Estimates, from a fitted model

Columns: ML-estimated band gap [eV]; ML-estimated volume per atom [Å³ per atom]; ML-estimated Debye temperature [K]
SnGe$_3$Te$_{3.92}$S$_{0.08}$ 0.54, 28, 192
Mn$_{0.94}$Y$_{0.06}$O 3.7, 11.5, 486
Fe0.9Cr0.1Al2O4 3.1, 9.7, 702
FeSb(SeO3)3 2.7, 14.1, 314
KYSe$_2$ 3.3, 29, 256
Cd0.61Ga0.8Sb0.39Te0.2 0.65, 26, 191
Cd0.72Zn0.28Se (P63mc) 1.9, 27, 202
RbSbSe$_2$O$_7$ 4.3, 16.1, 264
iron sesquisulfide 0.8, 15.9, 376
KN$_5$H$_2$O$_9$ 3.3, 12.4, 251
GaN$_{0.88}$Sb$_{0.12}$ 1.7, 13.1, 529
Al$_{0.2}$Ga$_{0.8}$As$_{0.6}$P$_{0.4}$ 2.1, 22, 377
Tb$_{0.05}$La$_{0.95}$I$_3$ 3.2, 39, 142
Dy0.6Y0.4MnO3 1.3, 11.9, 469
NaCuHgGeS$_4$ 1.7, 22, 237
BaCo$_2$SnTe$_2$S$_2$ (#154) 0.71, 25, 216